compound; symmetry; method; infrared intensity sum [km/mol]
Ag₇Y₂F₁₃; I4̄m2; ML-DFT-r2SCAN; 4715
Ag₂RaO₂; I4₁/amd; ML-DFT-r2SCAN; 1897
ZrY₂MgO₆; R3; ML-DFT-r2SCAN; 9390
Ba₄Sb₂O₉; C2/m; ML-DFT-r2SCAN; 10516
ScLaO₃; P2₁/m; ML-DFT-r2SCAN; 4660
CoSr₂SbO₆; Fm3̄m; ML-r²SCAN+U; 10476
Y₂CaN₂H₁₀; C2; ML-r²SCAN+rVV10 and r²SCAN; 9928
Pb₇In₇CaSr₂Cl₇F₂₀; P1̄; ML-r²SCAN+rVV10 and r²SCAN; 10974
TiMnCl₆; P1̄; ML-r²SCAN+U and HSE06; 2818
Ta2Co2AlSb; Pmm2; ML-DFT-r2SCAN; 4295
In₆Ca₂BaO₁₂; P6̄; ML-DFT-r2SCAN; 13858
PaTiSbO₆; P1̄; ML-DFT-r2SCAN; 13954